Formula  Symmetry  Theory  Permittivity at 633 nm (ε1)
Ba₂Th₇S₈  P4̄3m  ML-r²SCAN+rVV10  -6
SnHf₃Ag₈  R3m  ML-r²SCAN  -7